Rough figures, taken from calculations and perturbed at random

[approximate HSE06] α-Al2O3, oxygen interstitial beside a hafnium atom occupying an aluminum site (remark: the host may rearrange around Hf_Al–O_i(-2)): ε(-1/-2) − E_V = 7.91 eV